{"compound": "intermetallic ZrNb2Mo", "space_group": "P4/mmm", "method": "ML-r2SCAN", "ΔEf [eV per atom]": 0.01}
{"compound": "intermetallic YPdMg", "space_group": "Pnma", "method": "ML-r2SCAN", "ΔEf [eV per atom]": -0.70}